Approximate values: calculated results with some random noise added.

The predicted n-type Schottky barrier for a molybdenum monoboride/β-Ga2O3(100) Schottky junction (remark: this method failed its lab check), using approximate r2SCAN with HSE06 band edges, is 0.5 eV.
With approximate r2SCAN+rVV10 with HSE06 band edges, the n-type Schottky barrier for a cobalt(0001)/rock salt-structured lithium chloride (110) stack is about 3.45 eV.
The p-type Schottky barrier that approximate r2SCAN with HSE06 band edges assigns to a Zr2Cu/beryllium telluride (110) Schottky junction (remark: this method failed its lab check) is 1.4 eV.
With approximate r2SCAN, the charge-state transition level (0/2-) referenced to the VBM for Al on Hf's site next to La on Hf's site in HfZrO4 (Pc, an ordered alloy) (remark: the host may rearrange around Al_Hf–La_Hf(0)) is about 0.98 eV.
Result for niobium(110)/zinc metastannate (11-20) (remark: this method failed a lab check: a barrier's change between two metals on one substrate), approximate r2SCAN+rVV10 with HSE06 band edges level, n-type Schottky barrier: about -0.2 eV.
The approximate r2SCAN change in the band offsets of In0.25Ga0.75N relative to GaN for B replacing Ga or In at the interface of In0.25Ga0.75N grown on GaN(0001) (areal density 0.71 × 10¹⁴ cm⁻²) is 0.08 eV.
For a Hf substitutional on Al next to a Ti substitutional on Al (HfAl–TiAl) in wurtzite AlN, the relative energy of the most stable configuration found at 4.37 Å separation (q = +2, closest pair set to zero) at the approximate r2SCAN level of theory is about -0.04 eV.
According to approximate HSE06, the complex binding energy (positive if bound) for Ca_Hf′′ + Si_Hf′ → (Ca_Hf-Si_Hf)′′′ for a Ca substitutional on Hf next to a Si substitutional on Hf (CaHf–SiHf) in monoclinic HfO2 (remark: some electrons of Ca_Hf–Si_Hf(-3) may be the host's own) equals about 0.13 eV.
